Surrogate-model predictions for possibly hypothetical materials:

At the ML-r2SCAN+rVV10 level, tetragonal Ba2CaPd3Sn4 in P-4m2 shows an elastic tensor component C33 of 85 GPa.
According to ML-r²SCAN, orthorhombic In2Pd9Ni in P2_12_12 has an elastic tensor component C33 of 216 GPa.
According to ML-r2SCAN+rVV10, orthorhombic Ca2GeSe4 in Ama2 has an elastic tensor component C33 of 73 GPa.
At the ML-r²SCAN level, Ca3Al3NbGe2O14 in P321 shows an elastic tensor component C33 of 232 GPa.
At the ML-r2SCAN+rVV10 level, S6H10CdCl4N2 in P21/c shows an elastic tensor component C33 of 29 GPa.
At the ML-r²SCAN level, monoclinic Hf4CoNi3Sn2Sb2 in C2/m shows an elastic tensor component C33 of 240 GPa.
According to ML-r²SCAN, orthorhombic Tb3Fe2Ga9 in Immm has an elastic tensor component C33 of 171 GPa.
At the ML-r²SCAN level, NaSrTaSiO6 in P21 shows an elastic tensor component C33 of 286 GPa.
At the ML-r²SCAN level, TbGaO3 in P63cm shows an elastic tensor component C33 of 295 GPa.
At the ML-r²SCAN level, rhombohedral KIn3Cr2O8(OH)6 in R-3m shows an elastic tensor component C33 of 64 GPa.
According to ML-r²SCAN, monoclinic In15GaP6S13 in Pm has an elastic tensor component C33 of 55 GPa.
At the ML-r²SCAN level, monoclinic Ba3ScSi4 in C2/m shows an elastic tensor component C33 of 77 GPa.